Surrogate-model predictions

formula & space group & system & theory & result \\
\hline
monoclinic HfO2 & - & (Al_Hf + I_O) complex & estimated hybrid DFT (HSE06) & pairing energy for Al_Hf′ + I_O^{•••} -> (Al_Hf–I_O)^{••} (isolated defects minus complex) 2.9 eV \\
θ-Al2O3 & C2/m & (N_O + Y_Al) complex & ML-estimated hybrid DFT (HSE06) & pairing energy for N_O^{×} + Y_Al^{×} -> (N_O–Y_Al)^{×} (isolated defects minus complex) -0.07 eV \\